A fitted model's guesses for possibly hypothetical materials (not calculations):

According to ML-r2SCAN+U shifted to the HSE06 gap, rhombohedral AlIrO3 in R-3 has a refractive index at 589 nm (across c) of 2.3.
At the ML-r2SCAN shifted to the HSE06 gap level, rhombohedral Cs6TeO6 in R-3 shows a refractive index at 589 nm (across c) of 1.9.
At the ML-r2SCAN shifted to the HSE06 gap level, Ra3AgTaO6 in R-3c shows a refractive index at 589 nm (across c) of 2.1.
According to ML-r2SCAN shifted to the HSE06 gap, trigonal Cs3K2PbF9 in P-3m1 has a refractive index at 589 nm (across c) of 1.5.
According to ML-r2SCAN shifted to the HSE06 gap, Tl2SnF4 in I4/mmm has a refractive index at 589 nm (across c) of 2.1.
According to ML-r2SCAN shifted to the HSE06 gap, rhombohedral FrRb2PdF5 in R-3 has a refractive index at 589 nm (across c) of 1.6.
According to ML-r2SCAN shifted to the HSE06 gap, SrLaON in R3m has a refractive index at 589 nm (across c) of 2.5.
According to ML-r2SCAN shifted to the HSE06 gap, hexagonal Fr3Al2H9 in P6_3/mmc has a refractive index at 589 nm (across c) of 1.8.